Cr2Sr4NaB8O18Br3 (P4_2nm, #102)
functional: ML-DFT-r2SCAN
static dielectric constant: 8.0

TiSi15C16 (I-43m), (100) surface
functional: ML-DFT-r2SCAN
valence band maximum below the vacuum level: 5.00 eV

InMnY4 (C2/c, #15), In vacancy diffusion, path: the easiest
functional: ML-r2SCAN on a learned potential's paths
migration energy barrier: 1.52 eV

tetragonal SrCu2O2(101)/orthorhombic Sb2Se3(100) heterojunction
functional: ML-r2SCAN+rVV10 with HSE06 band edges
Ev(SrCu2O2) - Ev(Sb2Se3): 0.27 eV

(101)-oriented CuTi4Si surface (P4/mcc, #124)
functional: ML-DFT-r2SCAN
E_surf: 2.11 J m-2

(10-11)-oriented Ba3RhSm2 surface (P6/mmm, #191)
functional: ML-DFT-r2SCAN
E_surf: 0.42 J m-2

junction between Al0.4375Ga0.5625As0.25Sb0.75 and In0.1875Al0.75Ga0.0625As0.125Sb0.875 grown on GaAs(001)
functional: ML-HSE06 + SOC
remark: this method failed a lab check
Ev(Al0.4375Ga0.5625As0.25Sb0.75) - Ev(In0.1875Al0.75Ga0.0625As0.125Sb0.875): -0.03 eV

monoclinic InNbO4(010) with a hexagonal TiSe(10-10) overlayer
functional: ML-r2SCAN+rVV10
remark: this method failed a lab check
ideal work of separation (W_sep): 1.08 J m-2

(010)-oriented WLaCa2O6 surface (Pc, #7), from the bulk band edges
functional: ML-DFT-r2SCAN
valence band maximum below the vacuum level: 3.67 eV

TlFeHAsO4F2 (C222_1, #20)
functional: ML-r2SCAN+U
remark: without LO-TO splitting
highest-frequency Γ mode without LO–TO splitting: 3291 cm^-1

interface between LaH2 and 3C-SiC(001)
functional: ML-r2SCAN with HSE06 band edges
remark: this method failed a lab check
barrier height ΦBn: 0.44 eV

antifluorite-type Li2O(111)/Cu(001) interface
functional: ML-r2SCAN+rVV10 with HSE06 band edges
barrier height ΦBn: 4.61 eV

Ag6Ga2Zn2Mg3La4 (P1, #1)
functional: ML-DFT-r2SCAN
formation energy: -0.33 eV atom⁻¹

In0.5Ga0.5As/InAs on AlSb(001)
functional: ML-HSE06 + SOC
remark: this method failed a lab check
Ec(InAs) - Ec(In0.5Ga0.5As): -0.06 eV

Ca3GeSe2Te2 (Cm)
functional: ML-r2SCAN+rVV10
G: 26.6 GPa

TiPd2O6 (C2/m)
functional: ML-DFT-r2SCAN
ε_inf: 8.5

Cd in Pt at 700 K
functional: ML-DFT-r2SCAN
free energy of solute segregation to grain boundaries: -0.20 eV

crystalline Hf3MoC4 on amorphous ZrO2
functional: ML-DFT-r2SCAN
remark: a learned potential made the glass; this method failed a lab check
Φm,eff: 4.01 eV

junction between MgS1−xSex (x = 0.125) and InxGa1−xAs (x = 0.6875) grown on In0.125Ga0.875Sb(001)
functional: ML-HSE06 + SOC
remark: this method failed a lab check
Ev(MgS0.875Se0.125) - Ev(In0.6875Ga0.3125As): -1.86 eV

junction between SrxPb1−xTiO3 (x = 0.5) and NaSbO3 grown on LaScO3(001)
functional: an ML model of a dielectric-dependent hybrid + SOC
remark: this method failed a lab check
Ev(Sr0.5Pb0.5TiO3) - Ev(NaSbO3): 1.45 eV

Zn16Si7CO40 (Cm), (100) surface, from the bulk band edges
functional: ML-DFT-r2SCAN
valence band maximum below the vacuum level: 6.70 eV

Mg2SrO3 (P-3m1, #164), Ru_i center
functional: an ML model of the study of a defect (r2SCAN, against HSE06's band edges)
remark: further charges may be stable
energy of formation of the defect with the Fermi energy at the gap centre, in the growth limit that favours it: 6.27 eV

hexagonal CdS(10-10) with a cubic TmIn3(110) overlayer
functional: ML-r2SCAN+rVV10
remark: this method failed a lab check
ideal work of separation (W_sep): 1.18 J m-2

Cd2KRb2Cl7 (I4/mmm, #139)
functional: ML-r2SCAN and r2SCAN+rVV10
static dielectric constant: 10.7

interface between Ta2Co and 6H-SiC(000-1)
functional: ML-r2SCAN with HSE06 band edges
remark: this method failed a lab check
barrier height ΦBn: 1.25 eV

junction between β-AlInxGa1−xO3 (x = 0.5) and β-AlxIn1−xGaO3 (x = 0.5) grown on β-Al0.75In0.5Ga0.75O3(−201)
functional: an ML model of a dielectric-dependent hybrid + SOC
remark: this method failed a lab check
Ev(β-AlIn0.5Ga0.5O3) - Ev(β-Al0.5In0.5GaO3): -0.19 eV

(311)-oriented AlGaPtSc surface (C2/m, #12)
functional: ML-r2SCAN+rVV10
E_surf: 1.76 J m-2

amorphous YPO4 on 4H-SiC
functional: ML-r2SCAN with hybrid band edges
remark: a learned potential made the glass; this method failed a lab check
conduction band offset (CBO, YPO4 minus 4H-SiC): 2.59 eV

BaYAgO3 (P21/m), (101) surface, from the bulk band edges
functional: ML-DFT-HSE06
valence band maximum below the vacuum level: 4.33 eV

ordered K0.25Na0.75Ni2CoO4 (Cmmm, #65)
functional: ML-r2SCAN+U
estimated Eg: 2.46 eV

junction between Si1−xGex (x = 0.375) and Si1−xGex (x = 0.40625) grown on Si(001)
functional: ML-HSE06 + SOC
remark: this method failed a lab check
Ec(Si0.59375Ge0.40625) - Ec(Si0.625Ge0.375): 0.01 eV

interface between TiAl3 and 6H-SiC(0001)
functional: ML-r2SCAN with HSE06 band edges
remark: this method failed a lab check
barrier height ΦBn: 0.95 eV